ML-DFT-r2SCAN gives InAlTe2 (space group R3m) (remark: without LO-TO splitting) a highest phonon wavenumber at q = 0 (without LO–TO splitting) of 370 cm⁻¹. ML-DFT-r2SCAN gives CdGa2Te4 (cadmium gallium telluride) (space group I-4) (remark: without LO-TO splitting) a highest phonon wavenumber at q = 0 (without LO–TO splitting) of 212 cm⁻¹. ML-DFT-r2SCAN gives Li2(YH4)(NH2) (space group P-1) (remark: without LO-TO splitting) a highest phonon wavenumber at q = 0 (without LO–TO splitting) of 2890 cm⁻¹. ML-DFT-r2SCAN gives AgLaO2 (space group P63/mmc) (remark: without LO-TO splitting) a highest phonon wavenumber at q = 0 (without LO–TO splitting) of 613 cm⁻¹. ML-r2SCAN+rVV10 predicts that AuGa3As2Se2 (space group P-4m2) (remark: without LO-TO splitting) has a highest phonon wavenumber at q = 0 (without LO–TO splitting) of 272 cm⁻¹. ML-r2SCAN+rVV10 gives Li3Se4 (space group C2) (remark: without LO-TO splitting) a highest phonon wavenumber at q = 0 (without LO–TO splitting) of 337 cm⁻¹. ML-DFT-r2SCAN gives Pt2TcZr8O22 (space group C2/m) (remark: without LO-TO splitting) a highest phonon wavenumber at q = 0 (without LO–TO splitting) of 773 cm⁻¹. ML-DFT-r2SCAN gives MnPtPaO6 (space group C2/c) (remark: without LO-TO splitting) a highest phonon wavenumber at q = 0 (without LO–TO splitting) of 690 cm⁻¹. ML-r2SCAN+U gives GaSrY2O6 (space group Imm2) (remark: without LO-TO splitting) a highest phonon wavenumber at q = 0 (without LO–TO splitting) of 678 cm⁻¹. ML-DFT-r2SCAN gives W2Zn2Li2O9 (space group F-43m) (remark: without LO-TO splitting) a highest phonon wavenumber at q = 0 (without LO–TO splitting) of 900 cm⁻¹. ML-DFT-r2SCAN predicts that Mn8InGe3Se11S3 (space group P-1) (remark: without LO-TO splitting) has a highest phonon wavenumber at q = 0 (without LO–TO splitting) of 297 cm⁻¹. ML-DFT-r2SCAN gives Cd4Mg6Ca2TeS11 (space group P-1) (remark: without LO-TO splitting) a highest phonon wavenumber at q = 0 (without LO–TO splitting) of 355 cm⁻¹. ML-r2SCAN+U gives CrMn2ScF10 (space group C2/m) (remark: without LO-TO splitting) a highest phonon wavenumber at q = 0 (without LO–TO splitting) of 604 cm⁻¹. ML-r2SCAN+rVV10 gives SnAlSbS (space group R3m) (remark: without LO-TO splitting) a highest phonon wavenumber at q = 0 (without LO–TO splitting) of 410 cm⁻¹. ML-DFT-r2SCAN predicts that Nd2(SnO3)3 (space group I213) (remark: without LO-TO splitting) has a highest phonon wavenumber at q = 0 (without LO–TO splitting) of 718 cm⁻¹. ML-r2SCAN+rVV10 predicts that C11H12N4O (space group R-3m) (remark: without LO-TO splitting) has a highest phonon wavenumber at q = 0 (without LO–TO splitting) of 3316 cm⁻¹.